# Approximate values from a learned model (not simulated directly)

Within ML-r²SCAN, Li8SnMg16ZnGa6S32(201) surface (P-42m, No. 111) is found to have a surface energy of 0.69 J/m².
Within ML-r²SCAN, YCoN(100) surface (P4_2/mmc, No. 131) is found to have a surface energy of 1.90 J/m².
CaDy14SnS24(01-12) surface (R3, No. 146) was studied in ML-r²SCAN, where its surface energy equals 0.68 J/m².
Within ML-r²SCAN, GaRhTe4(001) surface (P2_1/c, No. 14) is found to have a surface energy of 0.36 J/m².